Surrogate-model predictions for possibly hypothetical materials.

Hf-terminated orthorhombic perovskite-structured SrHfO3(101)/Al3Sc(111) interface; ML-r²SCAN+rVV10 with HSE06 band edges; electron barrier 2.01 eV
wurtzite-structured ZnO(10−10)/Pd(111) interface; ML-r²SCAN+rVV10 with HSE06 band edges; electron barrier 0.67 eV
wolframite-structured MgWO4(010)/Pd(111) interface; ML-r²SCAN+rVV10 with HSE06 band edges; electron barrier 1.37 eV
lithium metasilicate-structured Li2SiO3(100)/Fe(110) interface; ML-r²SCAN+rVV10 with HSE06 band edges; electron barrier 2.76 eV
rock salt-structured BaO(001)/AgMg(110) interface; ML-r²SCAN+rVV10 with HSE06 band edges; electron barrier 1.02 eV
TiO2-terminated cubic perovskite-structured SrTiO3(001)/Cr(110) interface; ML-r²SCAN+rVV10 with HSE06 band edges; electron barrier 0.00 eV
zabuyelite-structured Li2CO3(001)/NiAl(110) interface; ML-r²SCAN+rVV10 with HSE06 band edges; electron barrier 3.92 eV
monazite-structured LaPO4(001)/Pb(001) interface; ML-r²SCAN+rVV10 with HSE06 band edges; electron barrier 3.02 eV
fluorite-structured SrF2(111)/Tl(0001) interface; ML-r²SCAN+rVV10 with HSE06 band edges; electron barrier 3.02 eV
Au(001) on ThO2(110) (fluorite structure); ML-r²SCAN+rVV10 with HSE06 band edges; electron barrier 4.01 eV
Si-terminated X1 oxyorthosilicate-structured La2SiO5(010)/Zn(0001) interface; ML-r²SCAN+rVV10 with HSE06 band edges; electron barrier 2.11 eV
scheelite-structured BaWO4(101)/Ir(111) interface; ML-r²SCAN+rVV10 with HSE06 band edges; electron barrier 3.18 eV
Pt3Sn(111) on Si3N4(0001) (β-silicon nitride structure); ML-r²SCAN+rVV10 with HSE06 band edges; electron barrier 4.29 eV
rutile-structured MgF2(100)/CuAu(101) interface; ML-r²SCAN+rVV10 with HSE06 band edges; electron barrier 2.98 eV
Pd(001) on Li-ended LiAlO2(101) (γ-LiAlO2 structure); ML-r²SCAN+rVV10 with HSE06 band edges; electron barrier 3.20 eV
TiAl(101) on Ca-ended CaZrO3(010) (orthorhombic perovskite structure); ML-r²SCAN+rVV10 with HSE06 band edges; electron barrier 1.00 eV
HfO2(−111) (baddeleyite type)/Co(0001) interface; ML-r²SCAN+rVV10 with HSE06 band edges; electron barrier 2.09 eV
V(110) on Na2O(111) (antifluorite structure); ML-r²SCAN+rVV10 with HSE06 band edges; electron barrier 2.32 eV
zabuyelite-structured Li2CO3(001)/Ag(001) interface; ML-r²SCAN+rVV10 with HSE06 band edges; electron barrier 3.55 eV
rhombohedral perovskite-structured LaAlO3(10−14)/Ga(010) interface; ML-r²SCAN+rVV10 with HSE06 band edges; electron barrier 1.44 eV
Sn(100) on ZrO2(210) (polar orthorhombic hafnia structure); ML-r²SCAN+rVV10 with HSE06 band edges; electron barrier 1.83 eV
Ga(010) on SrO-ended SrTiO3(001) (cubic perovskite structure); ML-r²SCAN+rVV10 with HSE06 band edges; electron barrier 0.55 eV
M′-fergusonite-structured YTaO4(−111)/Pt(001) interface; ML-r²SCAN+rVV10 with HSE06 band edges; electron barrier 2.59 eV
orthorhombic perovskite-structured LaGaO3(120)/Tl(0001) interface; ML-r²SCAN+rVV10 with HSE06 band edges; electron barrier 2.04 eV
BaO-terminated cubic perovskite-structured BaTiO3(001)/Co(0001) interface; ML-r²SCAN+rVV10 with HSE06 band edges; electron barrier 1.38 eV
C(110) (diamond type)/Rh(111) interface; ML-r²SCAN+rVV10 with HSE06 band edges; electron barrier 4.16 eV
Ca-terminated orthorhombic perovskite-structured CaSnO3(010)/Mo(110) interface; ML-r²SCAN+rVV10 with HSE06 band edges; electron barrier 0.07 eV
GeO2(110) (rutile type)/W(110) interface; ML-r²SCAN+rVV10 with HSE06 band edges; electron barrier 0.77 eV
Hf-terminated orthorhombic perovskite-structured SrHfO3(101)/Pt3Sn(111) interface; ML-r²SCAN+rVV10 with HSE06 band edges; electron barrier 3.24 eV
Ga2O3(100) (β-gallia type)/Cu(111) interface; ML-r²SCAN+rVV10 with HSE06 band edges; electron barrier 0.60 eV
Zr-terminated orthorhombic perovskite-structured CaZrO3(010)/Cr(110) interface; ML-r²SCAN+rVV10 with HSE06 band edges; electron barrier 1.64 eV
Ni(001) on Bi2O3(010) (bismite structure); ML-r²SCAN+rVV10 with HSE06 band edges; electron barrier 1.26 eV